This document contains no calculations or measurements, only machine-learned estimates of what each named method would give. Some random noise has been added.

The neutral-state binding energy that surrogate HSE06 assigns to a defect pair in BAs (F-43m) with one Fe atom in place of a host B atom next to vanadium on the B sublattice is 1.8 eV.
Based on surrogate HSE06, the pair dissociation energy (energy needed to split the neutral pair into isolated neutral defects) for the Ru-on-Zn substitution paired with an extra Pd atom between lattice sites at nearest-neighbour distance in ZnS (F-43m) is estimated at about 1.2 eV.
In the surrogate HSE06 description of an extra Co atom between lattice sites and a single Cu interstitial side by side in InP (remark: all defects neutral), the pairwise binding energy is 0.64 eV.
Our surrogate HSE06 estimate of the neutral-pair binding energy for a pair of adjacent defects in 3C-SiC comprising Cl on the C sublattice and Co at an interstitial site is 1.4 eV.
Our surrogate HSE06 estimate of the neutral complex binding energy for C at a site normally held by O and a single As atom replacing Zn in adjacent positions in the wurtzite ZnO lattice is 4.26 eV.
Within surrogate HSE06, the binding energy (neutral pair relative to its separate neutral parts, positive if bound) for Sb at a site normally held by P and the V_In defect on neighbouring sites in InP comes to 0.87 eV.
According to surrogate HSE06, the pair binding energy (neutral charge states, negative if unbound) for Cl on the N sublattice directly beside O at an interstitial site in bulk hexagonal BN equals about 8.0 eV.
Result for MoS2 (P63/mmc) containing an interstitial B atom and Ag occupying one Mo site as nearest neighbours, surrogate HSE06 level, pair stabilization energy (energy saved by combining two neutral defects into a neutral complex): 3.6 eV.
